| crystal | theory | remark | result |
|---|---|---|---|
| Si-terminated pentamolybdenum trisilicide (110) covered by gallium (010) | ML-r²SCAN+rVV10 | this method failed a lab check | W_sep 2.3 J/m² |
| a-Sr0.6La0.4O1.2 in contact with gallium nitride | ML-r²SCAN with hybrid band edges | a learned potential made the glass; this method failed a lab check | conduction-band edge of Sr0.6La0.4O1.2 above that of GaN 1.3 eV |